{"compound": "In0.6875Ga0.3125As/GaP0.375Sb0.625 on InAs(001)", "method": "ML-HSE06+SOC", "remark": "this method failed a lab check", "valence band lineup (In₀.₆₈₇₅Ga₀.₃₁₂₅As measured from GaP₀.₃₇₅Sb₀.₆₂₅) [eV]": -0.36}
{"compound": "InAs0.125P0.875/In0.125Al0.875As0.625Sb0.375 on GaAs(001)", "method": "ML-HSE06+SOC", "remark": "this method failed a lab check", "valence band lineup (InAs₀.₁₂₅P₀.₈₇₅ measured from In₀.₁₂₅Al₀.₈₇₅As₀.₆₂₅Sb₀.₃₇₅) [eV]": -0.44}
{"compound": "MgS–AlP₁₋ₓSbₓ (x = 0.4375) heterointerface (substrate: GaSb(001))", "method": "ML-HSE06+SOC", "remark": "this method failed a lab check", "valence band lineup (MgS measured from AlP₀.₅₆₂₅Sb₀.₄₃₇₅) [eV]": -2.08}
{"compound": "In0.3125Al0.6875As/In0.4375Al0.5625As on InP(001)", "method": "ML-HSE06+SOC", "remark": "this method failed a lab check", "valence band lineup (In₀.₃₁₂₅Al₀.₆₈₇₅As measured from In₀.₄₃₇₅Al₀.₅₆₂₅As) [eV]": 0.00}
{"compound": "In₀.₀₆₂₅Al₀.₄₃₇₅Ga₀.₅N–In₀.₀₆₂₅Al₀.₆₈₇₅Ga₀.₂₅N heterointerface (substrate: GaN(101̄0))", "method": "ML-HSE06+SOC", "remark": "this method failed a lab check", "valence band lineup (In₀.₀₆₂₅Al₀.₄₃₇₅Ga₀.₅N measured from In₀.₀₆₂₅Al₀.₆₈₇₅Ga₀.₂₅N) [eV]": 0.12}
{"compound": "InₓAl₁₋ₓAs (x = 0.25)–In₀.₀₆₂₅Al₀.₉₃₇₅As₀.₃₁₂₅Sb₀.₆₈₇₅ heterointerface (substrate: InAs₀.₈₁₂₅P₀.₁₈₇₅(001))", "method": "ML-HSE06+SOC", "remark": "this method failed a lab check", "valence band lineup (In₀.₂₅Al₀.₇₅As measured from In₀.₀₆₂₅Al₀.₉₃₇₅As₀.₃₁₂₅Sb₀.₆₈₇₅) [eV]": -0.29}
{"compound": "GaAs₁₋ₓPₓ (x = 0.125)–AlP heterointerface (substrate: GaAs(001))", "method": "ML-HSE06+SOC", "remark": "this method failed a lab check", "valence band lineup (GaAs₀.₈₇₅P₀.₁₂₅ measured from AlP) [eV]": 0.89}
{"compound": "InₓGa₁₋ₓSb (x = 0.3125)–InₓAl₁₋ₓSb (x = 0.625) heterointerface (substrate: In₀.₁₈₇₅Al₀.₈₁₂₅Sb(001))", "method": "ML-HSE06+SOC", "remark": "this method failed a lab check", "valence band lineup (In₀.₃₁₂₅Ga₀.₆₈₇₅Sb measured from In₀.₆₂₅Al₀.₃₇₅Sb) [eV]": 0.08}
{"compound": "Al0.5625Ga0.4375P/In0.4375Al0.1875Ga0.375As on Al0.25Ga0.75P(001)", "method": "ML-HSE06+SOC", "remark": "this method failed a lab check", "valence band lineup (Al₀.₅₆₂₅Ga₀.₄₃₇₅P measured from In₀.₄₃₇₅Al₀.₁₈₇₅Ga₀.₃₇₅As) [eV]": -1.07}
{"compound": "In₀.₁₂₅Ga₀.₈₇₅As₀.₆₂₅Sb₀.₃₇₅–Al₀.₃₁₂₅Ga₀.₆₈₇₅As₀.₃₇₅Sb₀.₆₂₅ heterointerface (substrate: InP(110))", "method": "ML-HSE06+SOC", "remark": "this method failed a lab check", "valence band lineup (In₀.₁₂₅Ga₀.₈₇₅As₀.₆₂₅Sb₀.₃₇₅ measured from Al₀.₃₁₂₅Ga₀.₆₈₇₅As₀.₃₇₅Sb₀.₆₂₅) [eV]": -0.05}
{"compound": "In₀.₃₇₅Ga₀.₆₂₅As₀.₄₃₇₅P₀.₅₆₂₅–Al₀.₆₈₇₅Ga₀.₃₁₂₅As₀.₃₁₂₅Sb₀.₆₈₇₅ heterointerface (substrate: GaAs(001))", "method": "ML-HSE06+SOC", "remark": "this method failed a lab check", "valence band lineup (In₀.₃₇₅Ga₀.₆₂₅As₀.₄₃₇₅P₀.₅₆₂₅ measured from Al₀.₆₈₇₅Ga₀.₃₁₂₅As₀.₃₁₂₅Sb₀.₆₈₇₅) [eV]": -0.77}
{"compound": "In₀.₁₈₇₅Ga₀.₈₁₂₅As₀.₂₅Sb₀.₇₅–AlAs₁₋ₓSbₓ (x = 0.875) heterointerface (substrate: GaAs(001))", "method": "ML-HSE06+SOC", "remark": "this method failed a lab check", "valence band lineup (In₀.₁₈₇₅Ga₀.₈₁₂₅As₀.₂₅Sb₀.₇₅ measured from AlAs₀.₁₂₅Sb₀.₈₇₅) [eV]": 0.42}
{"compound": "InₓGa₁₋ₓAs (x = 0.875)–AlₓGa₁₋ₓSb (x = 0.625) heterointerface (substrate: In₀.₈₇₅Ga₀.₁₂₅As(001))", "method": "ML-HSE06+SOC", "remark": "this method failed a lab check", "valence band lineup (In₀.₈₇₅Ga₀.₁₂₅As measured from Al₀.₆₂₅Ga₀.₃₇₅Sb) [eV]": -0.43}
{"compound": "In₀.₆₈₇₅Ga₀.₃₁₂₅As₀.₅Sb₀.₅–In₀.₇₅Al₀.₂₅As₀.₇₅Sb₀.₂₅ heterointerface (substrate: In₀.₁₂₅Al₀.₈₇₅Sb(001))", "method": "ML-HSE06+SOC", "remark": "this method failed a lab check", "valence band lineup (In₀.₆₈₇₅Ga₀.₃₁₂₅As₀.₅Sb₀.₅ measured from In₀.₇₅Al₀.₂₅As₀.₇₅Sb₀.₂₅) [eV]": 0.18}
{"compound": "InₓGa₁₋ₓP (x = 0.8125)–In₀.₃₇₅Ga₀.₆₂₅As₀.₈₁₂₅Sb₀.₁₈₇₅ heterointerface (substrate: In₀.₇₅Al₀.₂₅P(001))", "method": "ML-HSE06+SOC", "remark": "this method failed a lab check", "valence band lineup (In₀.₈₁₂₅Ga₀.₁₈₇₅P measured from In₀.₃₇₅Ga₀.₆₂₅As₀.₈₁₂₅Sb₀.₁₈₇₅) [eV]": -0.75}
{"compound": "InₓAl₁₋ₓAs (x = 0.125)–InₓGa₁₋ₓP (x = 0.8125) heterointerface (substrate: GaAs(001))", "method": "ML-HSE06+SOC", "remark": "this method failed a lab check", "valence band lineup (In₀.₁₂₅Al₀.₈₇₅As measured from In₀.₈₁₂₅Ga₀.₁₈₇₅P) [eV]": -0.04}
{"compound": "InAs₁₋ₓPₓ (x = 0.625)–MgSe heterointerface (substrate: InP(110))", "method": "ML-HSE06+SOC", "remark": "this method failed a lab check", "valence band lineup (InAs₀.₃₇₅P₀.₆₂₅ measured from MgSe) [eV]": 1.69}
{"compound": "ZnS₁₋ₓTeₓ (x = 0.875)–GaAs heterointerface (substrate: Ge(110))", "method": "ML-HSE06+SOC", "remark": "this method failed a lab check", "valence band lineup (ZnS₀.₁₂₅Te₀.₈₇₅ measured from GaAs) [eV]": 0.19}
{"compound": "ZnS₁₋ₓSeₓ (x = 0.8125)–InₓGa₁₋ₓAs (x = 0.25) heterointerface (substrate: Zn₀.₂₅Mg₀.₇₅S(001))", "method": "ML-HSE06+SOC", "remark": "this method failed a lab check", "valence band lineup (ZnS₀.₁₈₇₅Se₀.₈₁₂₅ measured from In₀.₂₅Ga₀.₇₅As) [eV]": -1.16}
{"compound": "In₀.₁₂₅Al₀.₅Ga₀.₃₇₅Sb–CdS₁₋ₓTeₓ (x = 0.375) heterointerface (substrate: GaSb(001))", "method": "ML-HSE06+SOC", "remark": "this method failed a lab check", "valence band lineup (In₀.₁₂₅Al₀.₅Ga₀.₃₇₅Sb measured from CdS₀.₆₂₅Te₀.₃₇₅) [eV]": 1.03}
{"compound": "Zn0.3125Cd0.6875Se/InP on GaAs(001)", "method": "ML-HSE06+SOC", "remark": "this method failed a lab check", "valence band lineup (Zn₀.₃₁₂₅Cd₀.₆₈₇₅Se measured from InP) [eV]": -0.33}
{"compound": "Al₀.₁₈₇₅Ga₀.₈₁₂₅As₀.₆₂₅P₀.₃₇₅–InₓGa₁₋ₓP (x = 0.4375) heterointerface (substrate: InP(110))", "method": "ML-HSE06+SOC", "remark": "this method failed a lab check", "valence band lineup (Al₀.₁₈₇₅Ga₀.₈₁₂₅As₀.₆₂₅P₀.₃₇₅ measured from In₀.₄₃₇₅Ga₀.₅₆₂₅P) [eV]": 0.23}
{"compound": "Si0.0625Ge0.9375/Si0.875Ge0.125 on Si0.875Ge0.125(001)", "method": "ML-HSE06+SOC", "remark": "this method failed a lab check", "valence band lineup (Si₀.₀₆₂₅Ge₀.₉₃₇₅ measured from Si₀.₈₇₅Ge₀.₁₂₅) [eV]": 0.85}
{"compound": "ZnₓCd₁₋ₓTe (x = 0.75)–AlAs heterointerface (substrate: AlSb(110))", "method": "ML-HSE06+SOC", "remark": "this method failed a lab check", "valence band lineup (Zn₀.₇₅Cd₀.₂₅Te measured from AlAs) [eV]": 0.06}